Estimates, from a fitted model

# ML-estimated θ_D [K]; ML-estimated shear modulus [GPa]
La2Ni1.9Pt0.1In 230 27.4
Er2Mg2In (space group P4/mbm) 240 29.4
Ti1.13Ni2Sn1.87 330 56
GeHfRu (space group Pnma) 350 96
CeTi6Sn6 340 60
TaCaS2 350 60
La2S17 210 10.6
ZnTe0.96S0.04 230 23.7
Ca0.98Cd0.02F2 500 42.5
Cu2HgBi4S9 200 20.1
DyRhSi 330 65
HfPt2In 200 40.1
ZrAsTe 320 58
LiCoBr3 170 8.8
NdSnMn4 (space group P6/mmm, hexagonal) 300 46.3
Cs2Ni5Rh4S12 240 24.1